Surrogate-model predictions

According to estimated DFT-HSE06, a nickel–hydrogen defect pair (Ni<sub>i</sub>–H<sub>i</sub>) in molybdenite (molybdenum(IV) sulfide) (space group P6<sub>3</sub>/mmc, No. 194) has a binding energy E<sub>b</sub> for p-type limit, E<sub>F</sub> = E<sub>v</sub> (energy released on pairing) of -0.43 eV.

According to ML-predicted DFT-HSE06, Nb on Al's site next to Sn on Al's site in alpha-Al2O3 (space group R-3c) has a binding energy E<sub>b</sub> for Nb<sub>Al</sub><sup>2-</sup> + Sn<sub>Al</sub><sup>-</sup> -> (Nb<sub>Al</sub>-Sn<sub>Al</sub>)<sup>3-</sup> (energy released on pairing) of 0.5 eV.

According to surrogate DFT-HSE06, a cobalt–selenium defect pair (Co<sub>i</sub>–Se<sub>O</sub>) in bromellite (beryllia) (remark: shallow levels aren't counted) has a (+/0) donor level above the valence band of 6.99 eV.

At the ML-predicted DFT-HSE06 level, interstitial Li next to interstitial vanadium (V, which isn't a vacancy) in β-Ga2O3 (space group C2/m) shows a binding energy E<sub>b</sub> for neutral pair from neutral constituents (energy released on pairing) of 0.26 eV.

According to ML-DFT-HSE06, S on O's site next to Si on Zr's site in monoclinic ZrO2 (space group P21/c) has a binding energy E<sub>b</sub> for S<sub>O</sub><sup>0</sup> + Si<sub>Zr</sub><sup>2-</sup> -> (S<sub>O</sub>-Si<sub>Zr</sub>)<sup>2-</sup> (energy released on pairing) of 0.83 eV.

At the surrogate DFT-HSE06 level, a nitrogen–zirconium defect pair (N<sub>i</sub>–Zr<sub>In</sub>) in ZB indium(III) phosphide shows a binding energy E<sub>b</sub> for Zr<sub>In</sub><sup>+</sup> + N<sub>i</sub><sup>-</sup> -> (Zr<sub>In</sub>-N<sub>i</sub>)<sup>0</sup> (energy released on pairing) of 0.95 eV.

At the surrogate DFT-HSE06 level, As on O's site next to Re on La's site in hexagonal La2O3 (space group P-3m1) (remark: shallow levels aren't counted) shows a (0/-) acceptor level above the valence band of 3.89 eV.

At the estimated DFT-HSE06 level, a hydrogen–chlorine defect pair (H<sub>i</sub>–Cl<sub>C</sub>) in 3C-carborundum (remark: shallow levels aren't counted) shows a (2+/+) double donor level above the valence band of 1.71 eV.

At the ML-predicted DFT-HSE06 level, Be on Ga's site next to Na on Ga's site in zinc-blende GaSb (space group F-43m) shows a binding energy E<sub>b</sub> for neutral pair from neutral constituents (energy released on pairing) of 0.3 eV.

According to estimated DFT-HSE06, a strontium–hafnium defect pair (SrSi–HfSi) in low quartz (silicon dioxide) has a binding energy E<sub>b</sub> for Hf<sub>Si</sub><sup>0</sup> + Sr<sub>Si</sub><sup>-</sup> -> (Hf<sub>Si</sub>-Sr<sub>Si</sub>)<sup>-</sup> (energy released on pairing) of 0.55 eV.

At the surrogate DFT-r2SCAN level, diffusion of the Fe<sub>Cu</sub>-Vac<sub>Cu</sub> complex in fcc copper (space group Fm-3m, No. 225) shows a migration barrier of 0.84 eV.

At the ML-estimated DFT-HSE06 level, a phosphorus–lanthanum defect pair (PO–LaHf) in monoclinic hafnium dioxide (space group P2<sub>1</sub>/c, No. 14) shows a binding energy E<sub>b</sub> for La<sub>Hf</sub><sup>-</sup> + P<sub>O</sub><sup>7+</sup> -> (La<sub>Hf</sub>-P<sub>O</sub>)<sup>6+</sup> (energy released on pairing) of 1.85 eV.

According to ML-estimated DFT-HSE06, interstitial antimony (Sb<sub>i</sub>) diffusion in orthorhombic yttrium trifluoride (space group Pnma, No. 62) (q=+1) has a migration barrier of 0.85 eV.

At the ML-estimated DFT-r2SCAN level, interstitial tellurium (Te<sub>i</sub>) diffusion in rutile germanium oxide (space group P4<sub>2</sub>/mnm, No. 136) (q=0) shows a migration barrier of 0.9 eV.

According to surrogate DFT-HSE06, Ti on Hf's site next to W on Zr's site in HfZrO4 (space group Pc) (an ordered alloy) has a binding energy E<sub>b</sub> for neutral pair from neutral constituents (energy released on pairing) of 0.19 eV.

According to ML-estimated DFT-HSE06, an interstitial vanadium atom paired with lanthanum substituting for zirconium in zircon (ZrSiO<sub>4</sub>) has a binding energy E<sub>b</sub> for La<sub>Zr</sub><sup>-</sup> + vanadium<sub>i</sub><sup>-</sup> -> (La<sub>Zr</sub>-vanadium<sub>i</sub>)<sup>2-</sup> (energy released on pairing) of 0.06 eV.